# Neural-network predictions for real and hypothetical materials (not simulated directly)

ML-r2SCAN+rVV10 with HSE06 band edges gives a substitutional iron impurity at the niobium site (Fe_Nb) in KAg2NbSe4 (Ama2, No. 40) (growth conditions giving the lowest defect formation energy) (remark: further charges may be stable) a ΔHf (EF = E_VBM + Eg/2) of 0.74 eV. ML-DD-RSH-CAM predicts that an oxygen vacancy (V_O) in magnesium metagermanate (R-3, No. 148) (remark: further charges may be stable) has a (0/-) CTL above the VBM of 7.15 eV. ML-DFT (r2SCAN) gives amorphous Al55Ta33Si7Sr5 oxide (remark: a learned potential made the glass) a formation energy per atom (ΔEf) of -3.07 eV/atom. ML-r2SCAN with HSE06 band edges predicts that InGaP2 (110) contacted by ScGa2 (remark: this method failed a lab check) has a barrier height ΦBn of 0.69 eV. ML-r2SCAN+rVV10 gives hexagonal YSi2 (10-10) on monoclinic Pb2O3 (10-1) (remark: this method failed a lab check) an ideal work of separation (W_sep) of 3.02 J/m². an ML model of a dielectric-dependent hybrid + spin-orbit coupling gives the NaNbO3/CaHfO3 heterojunction, coherently strained to (001)-oriented KTaO3 (remark: this method failed a lab check) a conduction band offset of CaHfO3 with respect to NaNbO3 of 3.08 eV. ML-r2SCAN+rVV10 gives P42/nmc ZrO2(100) on Fm-3m BaO(100) (remark: this method failed a lab check) an ideal work of separation (W_sep) of 1.40 J/m². ML-r2SCAN+rVV10 with HSE06 band edges gives a film of CoAl (110) on CdF2 (111) a barrier height ΦBn of 0.22 eV. ML-DFT (r2SCAN) gives Ho3N2Se (P6_3/mmc, No. 194) a shear modulus μ of 97 GPa. ML-DFT (r2SCAN) predicts that non-crystalline 53Al2O3–17.9P2O5–29.1CaO (mol%) (remark: a learned potential made the glass) has an ε(0) of 7.6. ML-r2SCAN+rVV10 with HSE06 band edges predicts that the rhombohedral CrBr3 (0001)/rhombohedral SnSb2Te4 (0001) heterojunction has a valence band offset of CrBr3 with respect to SnSb2Te4 of -2.45 eV. ML-hybrid DFT (HSE06) gives a (100)-oriented TaOSCl7 surface (Pnma, No. 62) (from the bulk band edges) a valence band maximum below the vacuum level of 8.27 eV. ML-r2SCAN+rVV10 with HSE06 band edges predicts that the orthorhombic PbBr2 (001)/tetragonal Sr3Ti2O7 (001) heterojunction has a valence band offset of PbBr2 with respect to Sr3Ti2O7 of -0.40 eV. ML-DFT (r2SCAN) predicts that Al2CrNi3B3O15 (R3, No. 146) has a predicted E_gap of 0.04 eV. ML-DFT (r2SCAN) gives a (010)-oriented FeIO3 surface (Pna2_1, No. 33) (from the bulk band edges) a valence band maximum below the vacuum level of 6.01 eV. ML-r2SCAN+rVV10 gives Mo2TcSe3Br (P-1) a r2SCAN-BTE orientationally averaged lattice thermal conductivity at 300 K in the isotopically pure limit of 7.1 W/mK.